formula & symmetry & system & method & remark & result \\
\hline
amorphous Mg10Sb6Se19Te65 & - & - & ML-r2SCAN+rVV10 & a learned potential made the glass & formation energy per atom (E_form) -0.1 eV/atom \\
Sn0.03125Si0.96875/Ge0.4375Si0.5625 heterojunction (substrate: Si0.5Ge0.5(001)) & - & - & ML-HSE06 + spin-orbit coupling & this method failed a lab check & valence band offset Ev(first layer) − Ev(second layer) -0.2 eV \\
Al0.25Ga0.75As0.6875P0.3125/Ga0.125Al0.875As heterojunction (substrate: Si0.5Ge0.5(001)) & - & - & ML-HSE06 + spin-orbit coupling & this method failed a lab check & valence band offset Ev(first layer) − Ev(second layer) 0.2 eV \\
TiSc2ZrHf4N10 & P-1 & - & ML-r²SCAN & - & predicted band gap 0.9 eV \\
CoC & P-3m1 & - & ML-r²SCAN & - & shear modulus 117 GPa \\
CdNaFrSe2 & I-4m2 & (110) slab & an ML model of the study of adsorption in HSE06+D4 (starting from r2SCAN+rVV10's structures) & - & adsorption energy ΔE_O calculated with HSE06+D4 2.0 eV \\
amorphous As16Sb16Se68 & - & - & ML-r²SCAN & a learned potential made the glass & εs 17 \\
AlAg2Mg & I-4m2 & - & ML-r²SCAN & - & ρ(300 K) 6 μΩ-cm \\
Pd6Ag5Cu4La6 & Cmm2 & (331) slab & ML-r²SCAN & - & surface energy 1.0 J/m^2 \\
Pt4YSr & F-43m & - & ML-r²SCAN & - & ΔEf -1.0 eV/atom \\
ErAs contact to Si(111) & - & - & ML-r²SCAN & - & γ_int 0.8 J/m^2 \\
Ag9As3S2O14F8 & Cc & - & ML-r²SCAN & - & predicted band gap 1.3 eV \\
amorphous Ge53As13Te29Se5 & - & - & ML-r2SCAN+rVV10 & a learned potential made the glass & density ρ 5.3 g/cm^3 \\
Sn3Co2AlZrGe3 & Amm2 & - & ML-r²SCAN & - & ħω_p 3.2 eV \\
YGa on diamond(110) & - & - & ML-r²SCAN & - & γ_int 3.6 J/m^2 \\
Pt2LaZn & P4/mmm & (110) slab & ML-r²SCAN & - & work function Φ 3.2 eV \\
two-layer Sb3Te4 & - & - & ML-r2SCAN+rVV10 & this method failed a lab check & W_sep 0.35 J/m^2 \\
In0.25Ga0.75As/GaAs0.4375Sb0.5625 on InAs(001) & - & - & ML-HSE06 + spin-orbit coupling & this method failed a lab check & valence band offset Ev(first layer) − Ev(second layer) -0.2 eV \\
amorphous Ge28In6Si29Se37 & - & - & ML-r²SCAN & a learned potential made the glass & εs 16 \\
Rb2LiCuSeS & Pmm2 & at 300 K & ML-r²SCAN & - & isotopically pure lattice thermal conductivity 1.3 W/m-K \\
IrO2 contact to BeTe(001) & - & - & ML-r2SCAN with HSE06 band edges & this method failed a lab check & ΦBn 2.5 eV \\
amorphous Bi54Sb33Sn13 & - & - & ML-r2SCAN+rVV10 & a learned potential made the glass & Young's modulus E 31 GPa \\
ScNi2AgSe4 & C2/m & at 300 K & ML-r2SCAN+rVV10 & - & isotopically pure lattice thermal conductivity 1.1 W/m-K \\
amorphous Ag7S72Si21 & - & - & ML-r2SCAN+rVV10 & a learned potential made the glass & Young's modulus E 16 GPa \\